PtLa4Mg2 (space group P-3m1), (0001) surface / ML-r²SCAN / work function: 2.81 eV
tetragonal Ca1 Sn1 Te2(100) (space group I41/amd) / ML-r2SCAN+rVV10 / ionization energy: 4.31 eV
Os(0001) on MgSiN2(100) (β-NaFeO2 structure) / ML-r2SCAN+rVV10 (remark: this method failed a lab check) / work of separation: 2.54 J/m²
triclinic Mg1 O8 S2 Te1 (space group P-1) / ML-r²SCAN / bulk modulus: 30.8 GPa
P-6m2 WC(10-10) on F-43m ZnS(110) / ML-r2SCAN+rVV10 with HSE06 band edges (remark: this method failed a lab check) / electron barrier: 1.19 eV
rhombohedral Al1 Li2 Pd2 (space group R-3m) / ML-r2SCAN+rVV10 / plasma frequency: 6.60 eV
bilayer NaReO2F4 / ML-r2SCAN+rVV10 (remark: this method failed a lab check) / work of separation: 0.296 J/m²
monoclinic In2 O7 Ti2 (space group C2/m), Nb substituting for Ti / ML-r2SCAN with HSE06 band edges (remark: further charges may be stable) / transition level above valence band (+1/0): 4.15 eV